Output of a DFT surrogate for materials that may not exist (not calculations).

Ba3CaOs2O9 (P63/mmc); ML-r2SCAN; effective electron mass in the c direction: 5.1 m_0
CdZnInOF5 (Pca21); ML-r2SCAN; effective electron mass in the c direction: 0.39 m_0
CsK2SbS4 (I-42m); ML-r²SCAN+rVV10; effective electron mass in the c direction: 0.91 m_0
InBrF (Pnma); ML-r²SCAN+rVV10; effective electron mass in the c direction: 0.68 m_0
AgPO3 (Pnma); ML-r2SCAN; effective electron mass in the c direction: 0.56 m_0
Sr2AcCrMo2O9 (R3m); ML-r²SCAN+U; effective electron mass in the c direction: 3.5 m_0
PbIn2Cl4 (Pbam); ML-r²SCAN+rVV10; effective electron mass in the c direction: 0.32 m_0
K2CdAu4Te4 (Ibam); ML-r2SCAN; effective electron mass in the c direction: 0.48 m_0
Rb3DyV2O8 (P-3m1); ML-r2SCAN; effective electron mass in the c direction: 3.2 m_0
TlCoNpS3 (Cmcm); ML-r2SCAN; effective electron mass in the c direction: 2.37 m_0
Ba9U2TeO18 (I4/m); ML-r2SCAN; effective electron mass in the c direction: 24.4 m_0
MnSn3SeF9 (C2/m); ML-r²SCAN+U; effective electron mass in the c direction: 1.58 m_0